formula, space group, method, plasma energy [eV]
TaTiMo₂O₈, P31m, ML-r²SCAN+rVV10, 1.13
TiV3N4, Pm-3m, ML-DFT-r2SCAN, 4.74
Nb₂FePt₉, P4/mmm, ML-DFT-r2SCAN, 2.14
Ba₂Pd₃PtGa₄, P-4m2, ML-DFT-r2SCAN, 4.28